Rough figures, taken from calculations and perturbed at random

Calculations on the F_O–V_O complex [+1] in α-Al2O3 with approximate r2SCAN (remark: At the highest saddle the closed shell isn't the lowest electronic state) yield a migration enthalpy (in all three dimensions) of 4.67 eV.
With approximate r2SCAN, we obtain for Zr_Ga + V_Ga complex carrying total charge -2 in zinc-blende GaAs a migration barrier (in all three dimensions) of 2.05 eV.
Calculations on the Cd_Ga substitutional defect as a nearest neighbour of a single Al atom replacing Ga in wurtzite GaN in P63mc with approximate HSE06 yield a thermodynamic 0/-1 level above the valence band of 0.58 eV.
Calculations on a complex of Ga occupying one Zr site and N on the O sublattice at nearest-neighbour separation in monoclinic ZrO2 with approximate HSE06 yield a complex binding energy, Ga_Zr(-1) + N_O(+5) → Ga_Zr–N_O(+4) of 3.06 eV.
Calculations on a single Si vacancy adjacent to one Sc atom in place of a host Si atom in 4H-SiC in P63mc with approximate HSE06 (remark: Sc_Si–v_Si(-3) can rearrange into a lower defect; Sc_Si–v_Si(-4) may not be converged; Sc_Si–v_Si can rearrange into a lower defect) yield a ε(-3/-4) referenced to the valence band edge of 2.91 eV.
With approximate HSE06, we obtain for Hf on Si's site next to interstitial K in α-quartz SiO2 a stabilization energy of the pair in Hf_Si(0) + K_i(+1) → Hf_Si–K_i(+1) of 0.22 eV.
With approximate HSE06, we obtain for the Si_Hf-Y_Hf complex in monoclinic HfO2 a location of ε(0/-1) above the valence band edge of 1.53 eV.
With approximate HSE06, we obtain for the S_O substitutional defect immediately neighbouring one Cu atom in place of a host Zn atom in wurtzite ZnO (remark: Cu_Zn–S_O can rearrange into a lower defect) a +2/+1 ionization level above the VBM of 0.14 eV.
Calculations on the Ta_Hf substitutional defect in the first coordination shell of Al at a site normally held by Zr in Hf0.5Zr0.5O2 in hafnia's polar orthorhombic form, with Hf and Zr in alternate (001) planes with approximate HSE06 yield a transition level above valence band (+1/0) of 0.24 eV.
Calculations on Hf at a site normally held by Ga with the C_O substitutional defect as its nearest neighbour in monoclinic Ga2O3 with approximate HSE06 (remark: C_O–Hf_Ga(+5) may not be converged; the host may rearrange around C_O–Hf_Ga(+5)) yield an energy gain upon C_O(+4) + Hf_Ga(+1) → C_O–Hf_Ga(+5) of -1.96 eV.
Calculations on a nearest-neighbor pair of P on the Si site and La substituting for Hf in hafnon, HfSiO4 with approximate HSE06 yield an association energy for La_Hf(0) + P_Si(+1) → La_Hf–P_Si(+1) of -0.16 eV.
Calculations on substitutional N on the P site and S on the P sublattice side by side in cubic GaP with approximate HSE06 yield a complex binding energy with E_F at the valence band's top of 0.18 eV.
Calculations on substitutional Ga on the Au sublattice diffusing with a Au vacancy in Au in Fm-3m (fcc) with approximate r2SCAN yield a migration barrier (in all three dimensions) of 0.7 eV.
With approximate HSE06, we obtain for F at an interstitial site adjacent to interstitial F in bixbyite In2O3 (remark: F_i–F_i(0) can rearrange into a lower defect; F_i–F_i can rearrange into a lower defect) a ε(0/-1) measured down from the conduction band edge of 2.52 eV.
With approximate HSE06, we obtain for a nearest-neighbor pair of an extra, interstitial F atom and substitutional P on the Si sublattice in zinc-blende SiGe (an ordered alloy) (remark: P_Si(+1) can rearrange into a lower defect; F_i can rearrange into a lower defect) a binding energy of the neutral pair of 0.83 eV.
Calculations on C on N's site next to Li on Al's site in wurtzite AlN with approximate HSE06 (remark: C_N–Li_Al can rearrange into a lower defect) yield a transition level above valence band (-2/-3) of 4.03 eV.
With approximate HSE06, we obtain for the Al_Si-Pt_Si complex in diamond cubic Si in Fd-3m a binding energy (positive if they attract) (between neutral defects) of 1.49 eV.
With approximate HSE06, we obtain for Ti at a site normally held by Mg next to the Al_Mg substitutional defect in rock-salt MgO a transition level above valence band (+2/+1) of 3.88 eV.
Calculations on a nearest-neighbor pair of a Ta_Sn substitution and N substituting for O in rutile SnO2 with approximate HSE06 yield a charge transition level (+1/0) below the conduction band minimum of 1.17 eV.
Calculations on the 1NN complex of P on the Si sublattice with Ti at a site normally held by Si in beta-Si3N4 with approximate HSE06 yield a binding energy (positive if they attract) (P_Si(+1) + Ti_Si(0) → P_Si–Ti_Si(+1)) of -0.15 eV.
With approximate HSE06, we obtain for an O vacancy beside Zr replacing a La atom in hexagonal La2O3 a E(+1/-2) − E_VBM of 4.14 eV.
With approximate r2SCAN, we obtain for interstitially diffusing Mn in the +1 charge state in zinc-blende ZnSe (unpaired electrons: 4) a migration barrier (in all three dimensions) of 0.05 eV.
Calculations on the N_O-O_N pair in sinoite (Si2N2O) with approximate HSE06 yield an association energy for N_O(-1) + O_N(-1) → N_O–O_N(-2) of 0.42 eV.
With approximate HSE06, we obtain for an empty O lattice site and N at a site normally held by O side by side in ZrSiO4 in I41/amd a binding energy (positive if they attract) (N_O(+1) + v_O(+2) → N_O–v_O(+3)) of -0.24 eV.
With approximate r2SCAN, we obtain for interstitial He atoms in Ag (fcc) a diffusion barrier (in all three dimensions) of 0.18 eV.
Calculations on the nearest-neighbour pair of the O interstitial and the N-on-Ge substitution in diamond-cubic Ge in Fd-3m with approximate HSE06 yield a binding energy, neutral complex from neutral partners of 0.78 eV.
With approximate HSE06, we obtain for Si replacing an Al atom paired with Te at an As site in zinc-blende AlAs an energy of the +2/0 transition below the conduction band bottom of 0.31 eV.
Calculations on a complex of a C_N substitution and the N vacancy in cubic BN with approximate HSE06 (remark: C_N–v_N can rearrange into a lower defect; v_N can rearrange into a lower defect) yield an energy gain upon C_N(0) + v_N(+1) → C_N–v_N(+1) of 1.37 eV.
Calculations on a nearest-neighbor pair of a vacancy on the O site and Nb at a Ti site in rutile TiO2 in P42/mnm with approximate HSE06 (remark: sensitive to the host's soft mode) yield a binding energy of the 0 complex of -0.31 eV.
Calculations on a single Al atom replacing Ge and an extra H atom between lattice sites side by side in quartz-type GeO2 with approximate HSE06 yield a charge-conserving binding energy for Al_Ge(0) + H_i(+1) → Al_Ge–H_i(+1) of 0.51 eV.
With approximate HSE06, we obtain for F on the O sublattice with Si at a site normally held by Sc as its nearest neighbour in cubic Sc2O3 in Ia-3 a reaction energy gain for F_O(+1) + Si_Sc(-1) → F_O–Si_Sc(0) of 0.71 eV.